Machine-learning estimates for real and hypothetical materials (not calculations):

## ZnCrF₄ [C2/c], temperature: 300 K
ML-r2SCAN+U results
isotopically pure lattice thermal conductivity: 3.0 W/m-K

## Y2ZrN3 [P-3m1]
ML-r2SCAN, quasi-harmonic to first order results
r2SCAN-calculated average linear thermal expansivity at T = 300 K: 7 ppm/K

## NpRhSrO₆ [P3̄1c], Li-on-Sr substitution
ML-r2SCAN with HSE06 band edges results
remark: further charges may be stable
ε(0/−1) − E_v: 0.6 eV

## Na2CrO4·4H2O [P21/c], (20-3) surface
ML-r2SCAN results
surface formation energy: 0.3 J/m2

## NpCl2F [R3m]
ML-r2SCAN+rVV10 results
predicted bandgap: 1.5 eV

## Ga₉Rh₂Ba [P6/mmm]
ML-r2SCAN results
shear modulus μ: 46 GPa

## stack with a mixed oxide of tantalum (75%) and indium (25%) between amorphous SiO₂ and amorphous HfO₂
ML-r2SCAN results
remark: a learned potential made the glass; this method failed a lab check; the HfO2 is largely crystalline
ΔV_th: -0.16 V

## Nb (110) deposited on Zr-terminated SrZrO₃ (010)
ML-r2SCAN+rVV10 with HSE06 band edges results
Schottky barrier height for electrons: 1.3 eV